Learned estimates of DFT results for known or invented materials (not first-principles results).

When Rh$_6$PdPt (space group P4/mmm, no. 123) is calculated with ML-r²SCAN, the plasma frequency ω$_p$ is 7.32 eV. We ran ML-r²SCAN on Ba$_2$Al$_5$Zn$_3$ (space group Ibam, no. 72) and found that its plasma frequency ω$_p$ is 4.08 eV. We ran ML-r²SCAN on Sr$_2$NiSi$_3$ (space group Cm, no. 8) and found that its plasma frequency ω$_p$ is 2.98 eV. When NbAl$_4$Fe$_{12}$Sb$_{12}$Mo$_3$ (space group R3m, no. 160) is calculated with ML-r²SCAN, the plasma frequency ω$_p$ is 1.16 eV. When Ca$_2$Mg$_3$ (space group P4/mmm, no. 123) is calculated with ML-r²SCAN, the plasma frequency ω$_p$ is 5.40 eV. When InLaY2Sb4 (space group P2/m) is calculated with ML-r²SCAN+rVV10, the plasma frequency ω$_p$ is 1.93 eV. We ran ML-r²SCAN on Ca3YPt4 (space group P-1) and found that its plasma frequency ω$_p$ is 3.64 eV. We ran ML-r²SCAN on ScPS (space group Pnma, no. 62) and found that its plasma frequency ω$_p$ is 0.69 eV. We ran ML-r²SCAN on TiNi9In2 (space group P4/mmm) and found that its plasma frequency ω$_p$ is 2.86 eV. We ran ML-r²SCAN on Y8U8TeP6Pt6Se (space group P3m1) and found that its plasma frequency ω$_p$ is 1.32 eV. We ran ML-r²SCAN+rVV10 on Ba$_{16}$Ti$_2$Be$_3$Zn$_6$Co (space group R3m, no. 160) and found that its plasma frequency ω$_p$ is 1.21 eV. We ran ML-r²SCAN+rVV10 on NaMg$_2$Zr$_3$ (space group P$\bar{6}$m2, no. 187) and found that its plasma frequency ω$_p$ is 2.74 eV. When Pd2Pt3Zn (space group Fddd) is calculated with ML-r²SCAN, the plasma frequency ω$_p$ is 3.84 eV. When Ni3Bi2Ge (space group P-3m1) is calculated with ML-r²SCAN, the plasma frequency ω$_p$ is 5.57 eV. When SrBiSb (space group P2$_1$/m, no. 11) is calculated with ML-r²SCAN+rVV10, the plasma frequency ω$_p$ is 1.83 eV. We ran ML-r²SCAN on Mg$_4$PtNi$_3$ (space group Pmm2, no. 25) and found that its plasma frequency ω$_p$ is 4.66 eV.